Surrogate-model predictions

According to ML-r2SCAN+rVV10, Ca(001) on SrF2(110) (fluorite structure) (remark: this method failed a lab check: a work of adhesion's change between two substrates) has a work of separation of 0.51 J/m².